ML estimates (not simulated directly):

Formula & Theory & Work per unit area to rigidly separate the interface [J m⁻²] \\
\hline
ML PtTe$_2$ contacted by Mg(10-10) & ML-r2SCAN+rVV10 & 0.76 \\
ML ZrS$_2$ contacted by Cd(0001) & ML-r2SCAN+rVV10 & 0.59 \\